README: all listed values are machine-learned estimates of what the stated method would give and should not be cited as calculations or measurements. Some random noise has been added.

With exchange and correlation described by estimated HSE06 hybrid DFT, the association energy (positive = bound) for neutral pair from neutral constituents for a Ru_Si-Sn_Si pair in zinc-blende SiGe (an ordered alloy) is 0.1 eV.
[estimated r2SCAN meta-GGA] The film-substrate work of separation (including relaxation, with the impurity remaining on the surface where it is more stable) for a layer of Ga(010) on a substrate of ZrC(001) with 4.0 sulfur atoms per square nanometre sandwiched between them (remark: not checked against measurements) is about 1.1 J m⁻².
For the Ir(001)/RuB2(110) boundary decorated with boron at a dose of 4.6e14 cm^-2 (remark: not checked against measurements), we find the estimated r2SCAN meta-GGA interfacial work of separation to be 3.5 J m⁻².
The value we adopt for the estimated r2SCAN meta-GGA energy of segregation (dopant at the optimal interface site minus dopant in the semiconductor) of the nitrogen interstitial at the Cu/Ge(110) interface (remark: an idealized interface) is -1.8 eV.
Method: estimated r2SCAN meta-GGA; property: segregation energy (final minus initial energy as the dopant leaves the semiconductor interior for the best interface site); structure: interstitial manganese at the junction of Y5Ge3 (Mn5Si3 type) and Si(001) (remark: an idealized interface); value: -2.1 eV.
In the estimated r2SCAN meta-GGA description of interstitial oxygen at the Si(110) face beneath a layer of Zr3Cu4Si2 (remark: an idealized interface), the segregation energy per atom (most stable interface position minus a position inside the semiconductor) is -0.83 eV.
When a film of Al(111) on LaB6(111) with sulfur at a coverage of 1/2 ML at the interface (remark: this method has passed no lab check, and failed one on pairs that react) is treated with estimated r²SCAN+rVV10, the relaxed work of adhesion is 0.6 J m⁻².
Note that the estimated HSE06 hybrid DFT interstitial trapping energy (energy before capture minus energy after, neutral charge states throughout) for a single fluorine interstitial added to a single B4V defect in diamond cubic elemental silicon (Fd$\bar{3}$m) is 3.36 eV.
With the estimated r²SCAN+rVV10 functional, the relaxed adhesion energy (work per area to split the interface, minimized over which surface keeps the impurity) for Mg(0001)/YSi(010) with boron at an areal density of 13.2 nm^-2 between film and substrate (remark: this method has passed no lab check, and failed one on pairs that react) works out to 1.99 J m⁻².
